Task: estimate the ML-r²SCAN+rVV10 shifted to the HSE06 gap result for RbSrI2Br in Cmcm.
Answer: direct absorption at 589 nm 0.0 per μm

Task: estimate the ML-r²SCAN shifted to the HSE06 gap result for Be2Sn2AsP3 in C2.
Answer: direct absorption at 589 nm 0.6 per μm

Q: What does ML-r²SCAN+rVV10 shifted to the HSE06 gap give for Cs2SnSb2 in Ibam?
A: The direct absorption at 589 nm is 10.2 per μm.

Q: What does ML-r²SCAN+rVV10 shifted to the HSE06 gap give for CdGa4Sb4S in R3m?
A: The direct absorption at 589 nm is 11.4 per μm.

Task: estimate the ML-r²SCAN+rVV10 shifted to the HSE06 gap result for BaLaAgSe2O in Cmcm.
Answer: direct absorption at 589 nm 0.0 per μm

Q: What does ML-r²SCAN shifted to the HSE06 gap give for Sr2AgCoO6 in P21/c?
A: The direct absorption at 589 nm is 33.3 per μm.

Q: What does ML-r²SCAN+rVV10 shifted to the HSE06 gap give for In5Te3Se2F5 in Pm?
A: The direct absorption at 589 nm is 0.5 per μm.

Task: estimate the ML-r²SCAN+rVV10 shifted to the HSE06 gap result for Cs4RbI5 in I4.
Answer: direct absorption at 589 nm 0.0 per μm

Task: estimate the ML-r²SCAN shifted to the HSE06 gap result for YMgO(InO3) in Pnma.
Answer: direct absorption at 589 nm 0.0 per μm

Task: estimate the ML-r²SCAN shifted to the HSE06 gap + SOC result for Nd2TeSeF2 in P-3m1.
Answer: direct absorption at 589 nm 1.9 per μm

Task: estimate the ML-r²SCAN shifted to the HSE06 gap result for MgBi2IrO6 in R3.
Answer: direct absorption at 589 nm 19.4 per μm

Q: What does ML-r²SCAN+U+rVV10 shifted to the HSE06 gap give for NiAtCl in C2/m?
A: The direct absorption at 589 nm is 0.0 per μm.

Task: estimate the ML-r²SCAN shifted to the HSE06 gap result for BaS2O5 in Cm.
Answer: direct absorption at 589 nm 0.0 per μm

Q: What does ML-r²SCAN+rVV10 shifted to the HSE06 gap give for FrAgBeCl4 in P21/m?
A: The direct absorption at 589 nm is 0.0 per μm.

Task: estimate the ML-r²SCAN shifted to the HSE06 gap + SOC result for K3I2Br in Immm.
Answer: direct absorption at 589 nm 0.0 per μm

Q: What does ML-r²SCAN+rVV10 shifted to the HSE06 gap give for Bi3DySe6 in P21/m?
A: The direct absorption at 589 nm is 8.1 per μm.

Q: What does ML-r²SCAN+rVV10 shifted to the HSE06 gap give for C11H8Br3O7Re in P-1?
A: The direct absorption at 589 nm is 0.0 per μm.

Q: What does ML-r²SCAN shifted to the HSE06 gap give for Na2BAcF8 in P2?
A: The direct absorption at 589 nm is 0.0 per μm.

Q: What does ML-r²SCAN shifted to the HSE06 gap give for Sc2TlGaPd2O10 in I-4c2?
A: The direct absorption at 589 nm is 0.0 per μm.

Task: estimate the ML-r²SCAN+U shifted to the HSE06 gap result for MgTa4Mn4Cu2Mo4O26 in P1.
Answer: direct absorption at 589 nm 5.8 per μm

Task: estimate the ML-r²SCAN shifted to the HSE06 gap result for Ag9Si2O8(NO3) in P1.
Answer: direct absorption at 589 nm 0.8 per μm

Q: What does ML-r²SCAN shifted to the HSE06 gap give for KTlY2Se4 in P-6m2?
A: The direct absorption at 589 nm is 0.0 per μm.

Task: estimate the ML-r²SCAN shifted to the HSE06 gap result for NaClF2 in P-1.
Answer: direct absorption at 589 nm 0.0 per μm

Task: estimate the ML-r²SCAN+U shifted to the HSE06 gap result for Ba6Mg5O15 in R32.
Answer: direct absorption at 589 nm 0.0 per μm

Q: What does ML-r²SCAN+U shifted to the HSE06 gap give for In2TiMoO6 in R3?
A: The direct absorption at 589 nm is 15.6 per μm.

Q: What does ML-r²SCAN shifted to the HSE06 gap give for Zn3MnSe4 in P-43m?
A: The direct absorption at 589 nm is 0.0 per μm.

Task: estimate the ML-r²SCAN shifted to the HSE06 gap result for Ba3MgF8 in I4/mmm.
Answer: direct absorption at 589 nm 0.0 per μm

Q: What does ML-r²SCAN+U shifted to the HSE06 gap give for Co3Sb2P2RhO16 in Pm?
A: The direct absorption at 589 nm is 3.6 per μm.

Q: What does ML-r²SCAN shifted to the HSE06 gap give for Sr3Al2O6 in I4/mmm?
A: The direct absorption at 589 nm is 0.0 per μm.

Task: estimate the ML-r²SCAN+U+rVV10 shifted to the HSE06 gap result for Cd3HgI8 in R-3m.
Answer: direct absorption at 589 nm 0.0 per μm

Q: What does ML-r²SCAN shifted to the HSE06 gap give for KCrO3F in P1?
A: The direct absorption at 589 nm is 0.0 per μm.

Task: estimate the ML-r²SCAN shifted to the HSE06 gap result for Ac2OSeF2 in R-3m.
Answer: direct absorption at 589 nm 0.0 per μm